Approximate values from a learned model for possibly hypothetical materials:

At the ML-r2SCAN level, Er2GePbRh2 (C2/c, No. 15) shows a permittivity at 633 nm (ε1) of 3.9.

At the ML-r2SCAN level, Au3Cu12Ga (P4/mmm, No. 123) shows a permittivity at 633 nm (ε1) of -12.6.

According to ML-r2SCAN, Hf2U2TiIn3 (P-6) has a permittivity at 633 nm (ε1) of 0.0.

According to ML-r2SCAN, Pd2Ag8Au (C2/m) has a permittivity at 633 nm (ε1) of -9.9.